# Predictions of a model fitted to DFT for possibly hypothetical materials (not calculations)

Compound; Space group; System; Functional; Remark; Result
langasite-type Sr3Ga3NbSi2O14; -; (10-10) surface, from the bulk band edges; ML-r2SCAN; -; valence band maximum below the vacuum level 7.34 eV
La2O2(SO4); C2/c, monoclinic; -; ML-r2SCAN; -; E_f -2.99 eV per atom
amorphous Nb50Ca24La14W12 oxynitride with 28% N; -; -; ML-r2SCAN with HSE06's shift; "a learned potential made the glass; this method failed a lab check"; predicted Tauc gap 3.50 eV
Cd5OSe4; I-4m2; -; ML-r2SCAN+rVV10; -; average LTC at 300 K excluding isotope scattering, from r2SCAN Boltzmann transport calculations 2.68 W/m-K
Zr(HPO4)F2; Pma2, orthorhombic; -; ML-r2SCAN+rVV10; -; effective mass (holes) 4.4 m₀
SrAlS4; I4/m; -; ML-r2SCAN+U and HSE06; -; static dielectric constant κ 10.5
K3RbB2OsF14; P312, trigonal; -; ML-r2SCAN; without LO-TO splitting; highest phonon wavenumber at q = 0 (without LO–TO splitting) 1053 cm-1
Y3Sb2; P4/mbm; (211) surface; ML-r2SCAN; -; work function 3.35 eV
scheelite-type LiBiMo2O8; I-4, tetragonal; (100) surface; ML-r2SCAN; -; specific surface energy 0.46 J m⁻²
AuCuInGaTe4; Pma2, orthorhombic; -; ML-r2SCAN+rVV10; -; average LTC at 300 K excluding isotope scattering, from r2SCAN Boltzmann transport calculations 1.04 W/m-K
largely disordered ReTl in contact with HfO2; -; -; ML-r2SCAN; a learned potential made the glass; W_sep (unrelaxed) 0.59 J m⁻²
YAg (110) [Pm-3m] contact on SnF3 (100) [Fm-3m]; -; -; ML-r2SCAN+rVV10 with HSE06 band edges; this method failed a lab check; electron Schottky barrier 0.71 eV